| Crystal | Symmetry | Case | Theory | IP [eV] |
|---|---|---|---|---|
| Ge2FeO4 | Pnma | (101) surface, from the bulk band edges | ML-r2SCAN+U | 5.17 |